Machine-learning estimates, not calculations

Formula, Method, Remark, W_sep [J m-2]
praseodymium oxyiodide (001) covered by rubidium germanium iodide (100), ML-estimated r²SCAN+rVV10, -, 0.2
aluminum(110) covered by iron(110), ML-estimated r²SCAN+rVV10, -, 3.6
iridium(100) covered by dimolybdenum boride (101), ML-estimated r²SCAN+rVV10, -, 6.1
lead metaantimonate (11-20) covered by silver(111), ML-estimated r²SCAN+rVV10, this method failed a lab check: work of separation, 1.1
Ba3SnO(111) covered by nickel ditelluride (0001), ML-estimated r²SCAN+rVV10, -, 1.5
Sr2In2O5(100) covered by CuAl(001), ML-estimated r²SCAN+rVV10, this method failed a lab check: work of separation, 2.9
cesium oxide (10-14) covered by calcium(110), ML-estimated r²SCAN+rVV10, this method failed a lab check: work of separation, 0.9
Cmcm Hf3AlN(001) on I4/mmm Pt2Si(100), ML-estimated r²SCAN+rVV10, -, 3.7
I41md TaP(103) on R-3m SmSI(0001), ML-estimated r²SCAN+rVV10, this method failed a lab check: work of separation, 0.2
TaNi2(110) covered by Ti2GaN(0001), ML-estimated r²SCAN+rVV10, -, 5
tantalum digermanide (10-10) covered by lead(100), ML-estimated r²SCAN+rVV10, -, 1.6
Ca2AsI(0001) covered by CoGa3(111), ML-estimated r²SCAN+rVV10, this method failed a lab check: work of separation, 0.4
dihafnium sulfide (0001) covered by ScNi2(100), ML-estimated r²SCAN+rVV10, -, 3.9
Fm-3m PrH2(110) on Pm-3m KMgF3(100), ML-estimated r²SCAN+rVV10, this method failed a lab check: work of separation, 0.6
TiPtGe(100) covered by neodymium oxybromide (001), ML-estimated r²SCAN+rVV10, -, 0.7
ZrRu(100) covered by palladium monosilicide (111), ML-estimated r²SCAN+rVV10, -, 5
Pm-3m KZnF3(110) on Pnma ScAlO3(100), ML-estimated r²SCAN+rVV10, -, 1.4
bismuth(0001) on a titanium disilicide (001) (C49 type) substrate, ML-estimated r²SCAN+rVV10, "this method has passed no lab check, and failed one on pairs that react", 0.8
ditungsten boride (001) covered by tetragonal molybdenum dioxide (001), ML-estimated r²SCAN+rVV10, -, 3.7
cesium(111) covered by body-centered cubic tungsten(111), ML-estimated r²SCAN+rVV10, -, 0.8
strontium fluoride (111) covered by magnesium(10-10), ML-estimated r²SCAN+rVV10, this method failed a lab check: work of separation, 0.4
PdGa(100) covered by niobium disilicide (10-10), ML-estimated r²SCAN+rVV10, -, 2.9
antimony selenide (101) covered by platinum digermanide (010), ML-estimated r²SCAN+rVV10, this method failed a lab check: work of separation, 0.7
barium stannate (110) covered by zinc tin phosphide (110), ML-estimated r²SCAN+rVV10, -, 1.5